Values estimated by a neural network for possibly hypothetical materials

Li2LuCu2Te4 (space group R-3m)
functional: ML-r2SCAN+D4
K_0: 38 GPa